Learned estimates of DFT results for materials that may not exist.

When triclinic Li3Y2SbIrO10 in P1 is calculated with ML-r²SCAN, the effective mass of electrons is 7.4 m_e.